ML estimates for real and hypothetical materials:

| Compound | Symmetry | Method | Result |
|---|---|---|---|
| MnNbSi | Pnma, orthorhombic | ML-DFT (r2SCAN) | bulk modulus B_0 180 GPa |
| C₂Ge₆Sn₃Ti₃Zr₄ | P4mm, tetragonal | ML-DFT (r2SCAN) | estimated bandgap 0.0 eV |